# Properties predicted by machine learning for possibly hypothetical materials (not first-principles results)

When the Cu(111)/TiS<sub>3</sub> monolayer junction is calculated with ML-r2SCAN+rVV10 with HSE06 band edges (remark: this method failed a lab check), the Schottky barrier Φ<sub>n</sub> is 0.19 eV.